Calculated results with some random noise added

[approximate HSE06] silicon, substitutional Sb on the Si site and one Pt atom in place of a host Si atom side by side (remark: at or just beyond a band edge in HSE06): +2/+1 level, VBM-referenced = -0.04 eV
[approximate r2SCAN] La2O3 (space group P-3m1), migration of interstitial Mn, hexagonal, charge +3, unpaired electrons: 4 (remark: The lowest form's or the saddle's largest moves, in the smaller cell and then in HSE06, add up to over 0.8 Å, so HSE06's value is less sure): energy barrier for diffusion (excluding formation) (within the (0 0 1) plane) = 0.7 eV
[approximate HSE06] beta-Ga2O3 (space group C2/m), Fe_Ga-Zn_Ga complex: binding energy for E_F pinned at the conduction band's bottom = -0.38 eV
[approximate HSE06] 4H-SiC, Si_C-H_i complex: +1/-1 ionization level above the VBM = 2.25 eV
[approximate r2SCAN] GaAs (space group F-43m), +1 state of the interstitial Fe atom, zinc-blende, unpaired electrons: 3 (remark: The search reached its limit of time before it had tried every likely hop, so a lower path is likelier than usual): activation energy for migration (in all three dimensions) = 0.5 eV
[approximate HSE06] polar orthorhombic HfO2, C on O's site next to Sr on Hf's site: energy released by the reaction C_O(-1) + Sr_Hf(-2) → C_O–Sr_Hf(-3) = -0.07 eV
[approximate HSE06] Hf0.5Zr0.5O2 in hafnia's polar orthorhombic form, with Hf and Zr in alternate (001) planes, Ta-on-Hf substitution and the N_O substitutional defect on neighbouring sites: fixed-charge binding energy for N_O(-1) + Ta_Hf(+1) → N_O–Ta_Hf(0) = 0.67 eV
[approximate HSE06] α-quartz SiO2, fluorine at an oxygen site next to magnesium in place of one silicon atom: thermodynamic 0/-1 level above the valence band = 1.31 eV
[approximate HSE06] monoclinic ZrO2, nearest-neighbor pair of a H_i interstitial and substitutional Si on the Zr sublattice: transition level above valence band (+1/-1) = 3.59 eV
[approximate HSE06] wurtzite AlN, Al vacancy paired with the Hf-on-Al substitution at nearest-neighbour distance: (+2/+1) level measured from the valence band maximum = 0.07 eV
[approximate HSE06] α-Al2O3, extra, interstitial hydrogen atom: thermodynamic charge transition level (+1/-1) from the valence band = 5.77 eV
[approximate HSE06] β-Si3N4, complex of Mg on the Si sublattice and C occupying one N site at nearest-neighbour separation (remark: C_N–Mg_Si(+3) can rearrange into a lower defect; C_N–Mg_Si can rearrange into a lower defect): ε(+3/+2) referenced to the valence band edge = -0.18 eV